Estimates, from a fitted model

# ML-estimated thermal conductivity κ [W/(m K)]; ML-estimated bulk modulus [GPa]; ML-estimated melting temperature T_m [kelvin]; ML-estimated enthalpy of formation ΔH_f [eV/atom]; ML-estimated Debye temperature [K]
Tl2FeSnTe4 = 0.54, 22, 880, -0.26, 137
Cu3NbS3.5Se0.5 = 2.84, 45, 1400, -0.70, 288
KRbAg2I4Cl4 = 0.288, 15, 540, -0.96, 117
AlS = 11.6, 32, 1400, -1.22, 323
Er2Tm1.92Sm0.08Lu2Si6O21 = 3.87, 160, 2100, -3.55, 480
NdTl9Se6 = 0.418, 28, 950, -0.61, 125
AsGa2Mn2S8Tl3 = 0.75, 34, 1000, -0.68, 200
Sr2MgAlO4F = 2.73, 120, 2000, -3.44, 529
Y2CS2O2 (P63/mmc) = 3.00, 80, 1500, -2.49, 321
CaMgGeO4 olivine = 3.78, 100, 2000, -2.82, 543
Lu6Se13Sr4 = 1.81, 56, 1900, -2.17, 224
Hf0.45Ti1.55O4 = 2.98, 180, 2000, -3.38, 574
Tb4Zr4WO16 = 1.90, 170, 2300, -3.64, 470
Nd0.03Yb0.97VO4 = 4.13, 140, 2100, -3.15, 424
Tl3NbS4 (I-43m) = 0.433, 24, 930, -0.68, 128
Li1.14As0.1Se1.86 = 0.98, 26, 720, -0.78, 225
Ca2.94Fe0.06Al2Si3O12H0.28 = 6.0, 160, 1900, -3.39, 811
Li2CdI4 = 0.70, 15, 680, -1.13, 128
CuP3 = 6.4, 80, 1100, -0.16, 431
PtI2 = 2.54, 22, 800, -0.16, 120
Y3ClO8 = 2.76, 120, 1600, -2.66, 433
Zn0.24Mn0.76Te = 3.06, 36, 1300, -0.53, 174
MgIn2Te4 = 1.36, 26, 1100, -0.59, 167
Rb0.9K0.1I = 1.26, 11, 860, -1.70, 110
ZrRuSb = 9.3, 150, 2000, -0.72, 277
ZnO0.98Se0.02 = 24.5, 140, 2100, -1.80, 421
CsCa0.4Hg0.6F3 = 1.21, 52, 1100, -2.82, 234
ZnGa2GeS6 = 2.12, 45, 1200, -0.86, 307
LiY0.6Lu0.4F4 = 4.26, 80, 1100, -4.05, 395
AlAs0.7Sb0.3 = 22.8, 69, 1600, -0.48, 356
Rb2AgBiCl6 = 0.433, 27, 760, -1.48, 164
HClO3 = 1.63, 13, 260, -0.28, 239